Predictions of a model fitted to DFT for possibly hypothetical materials (not simulated directly).

Pt₃In₂(101̄2) (P6₃/mmc) / ML-r²SCAN / work function: 4.64 eV
amorphous strontium bismuth aluminum oxide (Sr₀.₅₁Bi₀.₂₈Al₀.₂₁O₁.₂₄₅) / ML-r2SCAN+rVV10 (remark: a learned potential made the glass) / Young's modulus: 51.9 GPa
amorphous niobium silicon oxide (Nb₀.₅₉Si₀.₄₁O₂.₂₉₅) / ML-r2SCAN+rVV10 (remark: a learned potential made the glass) / Young's modulus: 59 GPa
CaTiO₃ (R3̄c) / ML-HSE / electronic permittivity: 5.02